A fitted model's guesses (not first-principles results)

When a (10-14)-oriented Zr2SO surface (R-3m, no. 166) is calculated with ML-r2SCAN meta-GGA, the E_surf is 0.76 J/m^2.
We ran ML-r2SCAN with HSE06's shift on glassy Mg–B–O–N (32.2 at.% Mg, 17.3 at.% B, 34.8 at.% O and 15.6 at.% N) (remark: a learned potential made the glass; this method failed a lab check) and found that its predicted optical gap E_opt from Tauc extrapolation is 4.45 eV.
When a (1 0 0)-oriented pyrite-type magnesium difluoride surface is calculated with ML-r2SCAN meta-GGA, the E_surf is 0.84 J/m^2.
When AlIr14Ti (P3m1, no. 156) is calculated with ML-r2SCAN meta-GGA, the plasma energy is 4.93 eV.